{"compound": "amorphous HfSiSrTaOx (Hf:Si:Sr:Ta = 33:29:23:15)", "method": "ML-r²SCAN with HSE06's shift", "remark": "a learned potential made the glass; this method failed a lab check", "predicted Tauc gap [eV]": 5.39}